# Learned estimates of DFT results (not calculations)

Fd-3m CoCr2O4(100) on Fdd2 Sr3As4(110) was studied in ML-r²SCAN+rVV10 with HSE06 band edges, where its valence-band edge of the film above that of the substrate equals -1.6 eV.